{"formula": "Ba3Ir4Ge4", "sg": "I-43m", "xc": "ML-DFT-r2SCAN", "resistivity at 300 K [μΩ cm]": 110}
{"formula": "ZnScSi", "sg": "Pnma", "case": "neutral silicon vacancy (V_Si), Si-rich", "xc": "ML-DFT-r2SCAN", "defect formation energy [eV]": 2.13}
{"formula": "In2Au2Ca(001) surface", "sg": "I4/mmm", "xc": "ML-DFT-r2SCAN", "work function [eV]": 3.61}
{"formula": "CoCr3Zr20N24", "sg": "Pmmm", "xc": "ML-DFT-r2SCAN", "resistivity at 300 K [μΩ cm]": 62}